Machine-learning estimates, not calculations

Q: What does ML-predicted HSE06 give for the nearest-neighbour pair of a single Cl interstitial and substitutional S on the O site in rutile GeO2 (space group P42/mnm) (remark: shallow levels aren't counted)?
A: The E(+5/+3) − E_VBM is 0.23 eV.

Q: What does ML-predicted HSE06 give for Ta on Hf's site next to Ti on Hf's site in HfZrO4 (space group Pc) (an ordered alloy) (remark: shallow levels aren't counted)?
A: The ε(+1/0) referenced to the valence band edge is 3.56 eV.

Q: What does ML-HSE06 give for the Ta_Y-W_Y pair in bixbyite Y2O3 (remark: shallow levels aren't counted)?
A: The transition level above valence band (+4/+3) is 2.42 eV.

Task: estimate the ML-estimated HSE06 result for a nearest-neighbor pair of substitutional Sr on the Hf sublattice and Ba on the Hf site in monoclinic HfO2 (remark: shallow levels aren't counted).
Answer: transition level above valence band (0/-2) 1.55 eV

Q: What does ML-predicted HSE06 give for substitutional Na on the Zr site as a nearest neighbour of C occupying one O site in monoclinic ZrO2 (space group P21/c) (remark: shallow levels aren't counted)?
A: The E(+3/+1) − E_VBM is 2.69 eV.

Task: estimate the surrogate HSE06 result for a nearest-neighbor pair of a P atom occupying an In site and As replacing an O atom in bixbyite In2O3 (space group Ia-3) (remark: shallow levels aren't counted).
Answer: +7/+5 ionization level above the VBM 0.56 eV

Q: What does ML-estimated HSE06 give for the Cu-on-B substitution directly beside the Be-on-B substitution in hexagonal BN (remark: shallow levels aren't counted)?
A: The ε(0/-1) − E_V is 1.37 eV.

Q: What does ML-HSE06 give for a nearest-neighbor pair of an extra, interstitial K atom and O in place of one C atom in 4H-SiC (remark: shallow levels aren't counted)?
A: The +1/-1 level, VBM-referenced is 3.13 eV.

Q: What does ML-estimated HSE06 give for the Zn_Al-Zr_Al complex in wurtzite AlN (remark: shallow levels aren't counted)?
A: The transition level above valence band (+1/0) is 0.4 eV.